Machine-learning estimates, not calculations

| crystal | theory | remark | work of separation [J/m²] |
|---|---|---|---|
| orthorhombic Sb2Se3 (100) with a hexagonal Zr5Si3 (10-10) overlayer | ML-estimated r2SCAN+rVV10 | this method failed a lab check: work of separation | 2.7 |
| orthorhombic NbB (001) with a cubic LaPt2 (110) overlayer | ML-estimated r2SCAN+rVV10 | - | 3.7 |
| orthorhombic CdP2 (110) with an orthorhombic La3TaO7 (100) overlayer | ML-estimated r2SCAN+rVV10 | - | 1.1 |
| rhombohedral BaTiF6 (11-20) with a trigonal PtSe2 (0001) overlayer | ML-estimated r2SCAN+rVV10 | this method failed a lab check: work of separation | 0.2 |
| hexagonal Ti3Se4 (10-10) with a monoclinic TaAs2 (20-1) overlayer | ML-estimated r2SCAN+rVV10 | - | 1.5 |
| cubic NdPdBi (100) with a hexagonal AlN (10-10) overlayer | ML-estimated r2SCAN+rVV10 | - | 1.6 |
| tetragonal Ga2AsP (112) [zincblende (110)] with an orthorhombic Ta3S2 (010) overlayer | ML-estimated r2SCAN+rVV10 | this method failed a lab check: work of separation | 0.3 |
| CuAu (101) in contact with SrMoO4 (112) | ML-estimated r2SCAN+rVV10 | this method failed a lab check: a work of adhesion's change between two substrates | 0.7 |
| tetragonal SeO2 (100) with a rhombohedral Ti2O3 (01-12) overlayer | ML-estimated r2SCAN+rVV10 | this method failed a lab check: work of separation | 1.2 |
| cubic AlP (100) with a hexagonal Ru (10-10) overlayer | ML-estimated r2SCAN+rVV10 | this method failed a lab check: work of separation | 3.4 |
| Fm-3m Li2S(110) on Pnma SrSnO3(001) | ML-estimated r2SCAN+rVV10 | - | 1.4 |
| hexagonal Ta2GaC (0001) with a hexagonal TaB2 (10-11) overlayer | ML-estimated r2SCAN+rVV10 | - | 4.8 |